Output of a DFT surrogate for real and hypothetical materials (not simulated directly).

ML-HSE06 gives the (011̄3) face of Sr₃HfTi₂O₉ [P3̄m1] (from the bulk band edges) an ionization energy of 7.1 eV.

ML-HSE06 predicts that the (010) face of Ca₅Rh₆O₁₄ [P2₁/c] (from the bulk band edges) has an ionization energy of 5.2 eV.

ML-HSE06 predicts that the (100) face of Sr₃WO₆ [P2₁/c] (from the bulk band edges) has an ionization energy of 6.5 eV.

ML-HSE06 gives the (011) face of Nd₂Ge₄Te₆S₃ [P1̄] (from the bulk band edges) (remark: 4f levels left out) an ionization energy of 5.6 eV.

ML-r2SCAN+U gives the (0001) face of NiPdF₆ [R3̄] (from the bulk band edges) an ionization energy of 10.4 eV.

ML-r2SCAN gives the (112̄) face of BiAsO₄ [C2/c] (from the bulk band edges) an ionization energy of 7.7 eV.

ML-r2SCAN+rVV10 predicts that the (103) face of K₂BaSnTe₄ [I4̄2m] (from the bulk band edges) has an ionization energy of 4.1 eV.

ML-r2SCAN gives the (022̄1) face of CaAgF₃ [R3c] (from the bulk band edges) an ionization energy of 6.2 eV.

ML-r2SCAN+U gives the (100) face of Al₅Tl₂Ga₃Si₂W₃O₂₅ [P2₁/c] (from the bulk band edges) an ionization energy of 5.4 eV.

ML-r2SCAN gives the (010) face of CdAgVO₄ [Pnma] (from the bulk band edges) an ionization energy of 6.6 eV.

ML-r2SCAN predicts that the (001) face of BiVO₄ [Pbcn] (from the bulk band edges) has an ionization energy of 7.8 eV.

ML-HSE06 gives the (100) face of Sr₂La₂O₅ [P2₁/m] (from the bulk band edges) an ionization energy of 4.7 eV.

ML-HSE06 gives the (10-1) surface of CH4MoN2O4 [P2/c] (from the bulk band edges) an ionization energy of 8.0 eV.

ML-HSE06 predicts that the (0001) face of MgSiTe₃ [P3̄1m] (from the bulk band edges) has an ionization energy of 5.8 eV.

ML-r2SCAN+rVV10 gives the (211̄) face of Bi₂S₃ [P2₁/m] (from the bulk band edges) an ionization energy of 5.7 eV.

ML-HSE06 gives the (301̄) face of Zn(N₃)₂ [C2] (from the bulk band edges) an ionization energy of 7.7 eV.